- SrO(100)/WSe2(0001) interface: ML-r2SCAN+rVV10 with HSE06 band edges VBO (SrO relative to WSe2) -0.1 eV
- amorphous Al2O3 with a GaNb metal gate: ML-r²SCAN (remark: a learned potential made the glass) unrelaxed W_sep 0.9 J/m2